Estimated by a model fitted to DFT

Compound	Theory	Remark	Work of separation [J/m²]
film of I4/mmm diplatinum silicide (101) on P6₃mc cadmium bromide (0001)	ML-r²SCAN+rVV10	this method failed a lab check: work of separation	0.49
tin (100) in contact with zinc fluoride (110)	ML-r²SCAN+rVV10	this method failed a lab check: a work of adhesion's change between two substrates	0.43
film of P6/mmm titanium diboride (0001) on R3̄c lanthanum aluminate (101̄1)	ML-r²SCAN+rVV10	this method failed a lab check: work of separation	2.11
I4/mmm TiAl3(001) on R-3m NaInS2(10-14)	ML-r²SCAN+rVV10	this method failed a lab check: work of separation	1.67